Machine-learning estimates, not calculations

crystal, system, method, pairing energy for (F_O-Kᵢ)²⁻ from F_O⁻ + Kᵢ⁻ (positive if bound) [eV]
monoclinic HfO₂, F replacing O adjacent to K in an interstitial position, ML-hybrid DFT (HSE06), 0.69